Estimates, from a fitted model

# ML-estimated Debye characteristic temperature [kelvins]; ML-estimated thermal conductivity [W/(m K)]; ML-estimated atomic volume [Å³]
MgZr0.9Ce0.1Pt2Sb2: 263 2.44 21
SrGa0.42Al0.58Ge: 283 11.7 25
LuPd2: 244 24.8 17.7
CrNbZr: 298 16.7 17.8
PrRu2Sc3: 254 18.3 21
Ge7Nb3: 469 15.0 16.4
Nb2As0.6P0.4C: 537 28.5 13.8
Ta0.9Ru1.1: 298 10.4 15.6